compound	symmetry	theory	remark	result
a-SiO2/a-HfO2 (B oxide layer, 10.9×10¹⁴ cations cm⁻²)	-	ML-DFT-r2SCAN	a learned potential made the glass; this method failed a lab check; the HfO2 is largely crystalline	threshold shift -0.140 V
rhombohedral Sc2Mn6ZnAgSe14	R-3m	ML-DFT-r2SCAN	-	predicted band gap 0.00 eV
rhombohedral Cs4OsO6	R-3c	ML-DFT-HSE06	-	predicted band gap 2.78 eV
BaOs/a-HfO2	-	ML-DFT-r2SCAN	a learned potential made the glass; this method failed a lab check	effective work function 3.31 eV